triclinic Al2Au3Mg3O12Y3 (space group No. 2) by ML-HSE06 => optical permittivity ε_opt 4.51
monoclinic BaCa2Mg2O10PtY2 (space group No. 8) by ML-HSE06, on the structure from r2SCAN+U => optical permittivity ε_opt 3.94
triclinic Ba2Nb2O7 (space group No. 2) by ML-HSE06 => optical permittivity ε_opt 3.15
rhombohedral Cs2H6MgSi (space group No. 166) by ML-r2SCAN => electronic dielectric permittivity εel (r2SCAN meta-GGA) 3.30
cubic F6NpZn (space group No. 225) by ML-HSE06 => optical permittivity ε_opt 2.14
FeSb2Ir2Cl12F16 (space group P1) by ML-PBEsol+U => optical permittivity ε_opt 3.62
monoclinic K2Re3Se6 (space group No. 15) by ML-r2SCANh => optical permittivity ε_opt 7.28
monoclinic AgCdRhS3 (space group No. 8) by ML-r2SCAN => electronic dielectric permittivity εel (r2SCAN meta-GGA) 11.2
rhombohedral CoO3Si (space group No. 148) by ML-HSE06 => optical permittivity ε_opt 3.65
tetragonal O7STe2Ti2 (space group No. 113) by ML-HSE06, on the structure from r2SCAN+U => optical permittivity ε_opt 4.80
Cs2NaGaF6 (space group Fm-3m) by ML-r2SCAN => electronic dielectric permittivity εel (r2SCAN meta-GGA) 2.23
monoclinic MgMoO6Sr2 (space group No. 14) by ML-r2SCAN => electronic dielectric permittivity εel (r2SCAN meta-GGA) 4.44
monoclinic Cu3GaMgO6Sn (space group No. 5) by ML-r2SCAN => electronic dielectric permittivity εel (r2SCAN meta-GGA) 5.06
orthorhombic H3HoNiO7S (space group No. 62) by ML-HSE06 => optical permittivity ε_opt 2.90
tetragonal MgSc2Se4 (space group No. 122) by ML-HSE06 => optical permittivity ε_opt 7.77
orthorhombic AuBaLaS3 (space group No. 63) by ML-r2SCAN => electronic dielectric permittivity εel (r2SCAN meta-GGA) 6.35
hexagonal AsCd2O12P3 (space group No. 193) by ML-HSE06 => optical permittivity ε_opt 2.86
triclinic Ba3O12SnV2 (space group No. 2) by ML-HSE06 => optical permittivity ε_opt 3.24
orthorhombic LaO3Sc (space group No. 73) by ML-r2SCAN => electronic dielectric permittivity εel (r2SCAN meta-GGA) 4.29
tetragonal HfO6TaV (space group No. 102) by ML-HSE06 => optical permittivity ε_opt 4.66
orthorhombic F2K (space group No. 52) by ML-r2SCAN and r2SCAN+rVV10 => optical permittivity ε_opt 2.26
monoclinic Ca2O21Se2Ta6 (space group No. 12) by ML-HSE06 => optical permittivity ε_opt 4.13
tetragonal BaCd2O8V2 (space group No. 142) by ML-HSE06, on the structure from r2SCAN+rVV10 => ion-clamped dielectric constant from the HSE06 hybrid functional 3.95
tetragonal Ga5S4Te4V (space group No. 111) by ML-r2SCAN => electronic dielectric permittivity εel (r2SCAN meta-GGA) 8.0
KLiMg8Sb2Te6 (space group P21/c) by ML-r2SCAN => optical permittivity ε_opt 5.69
triclinic O6SiTi3 (space group No. 2) by ML-PBEsol+U => optical permittivity ε_opt 5.79
Sc4O3(BO3)2 (space group P21/c) by ML-r2SCAN => electronic dielectric permittivity εel (r2SCAN meta-GGA) 3.82
tetragonal AsFe2NbO12Zr2 (space group No. 102) by ML-HSE06 => optical permittivity ε_opt 4.96
triclinic HgI12Mg5 (space group No. 1) by ML-r2SCAN => electronic dielectric permittivity εel (r2SCAN meta-GGA) 4.03
C6H4BF3O2 (space group P-1) by ML-r2SCAN => electronic dielectric permittivity εel (r2SCAN meta-GGA) 2.60
orthorhombic Cl2S5Sb4 (space group No. 62) by ML-r2SCAN and r2SCAN+rVV10 => optical permittivity ε_opt 8.2
monoclinic Be2ClI5 (space group No. 15) by ML-r2SCANh => optical permittivity ε_opt 3.37